# Learned estimates of DFT results for real and hypothetical materials (not calculations)

MgCu₄Os₃ (#123) by ML-r²SCAN → plasma energy ħω_p 4.61 eV
Ca3Mg12Ni2Pt4 (P42/mnm) by ML-r²SCAN → plasma energy ħω_p 3.97 eV